| formula | theory | remark | work of separation W<sub>sep</sub> [J m⁻²] |
|---|---|---|---|
| YPO<sub>4</sub>(100)/Al(111) interface | ML-r2SCAN+rVV10 | this method failed a lab check | 0.61 |